These calculated values have been blurred a little, so none is exact

Q: What does approximate HSE06 give for the F_O-N_O pair in bixbyite Sc2O3?
A: The transition level above valence band (0/-1) is 6.01 eV.